Approximate values from a learned model for known or invented materials (not simulated directly)

compound & space group & method & result \\
\hline
hexagonal Pt2Ir3Co4Zr12La8 & P-6m2 & ML-r2SCAN & absolute value of the spin polarization at EF 1 % \\
hexagonal intermetallic Y3CoAl3Sn2 & P-62m & ML-r2SCAN & Debye temperature θD 389 K \\
triclinic Ba3GeB2As2 & P-1 & ML-r2SCAN+rVV10 shifted to the HSE06 gap & direct absorption onset at α = 1 μm⁻¹ 1.3 eV \\
monoclinic BaSb2Te4 & P21/m & ML-r2SCAN & total magnetic moment per atom 0.00 μB per atom \\